Properties predicted by machine learning (not simulated directly):

ML-r2SCAN meta-GGA predicts that Mn$_{14}$CuCaO$_{16}$ (space group Pmmm, orthorhombic) (at 300 K) has a 90% quantile of the κ$_L$-weighted phonon frequency distribution of 191 cm-1.